{"compound": "Ti2AlC(0001) (P63/mmc)/C(110) (Fd-3m), fit 2", "method": "ML-r2SCAN+rVV10", "shortest nearest-neighbour distance across the interface [Å]": 2.08}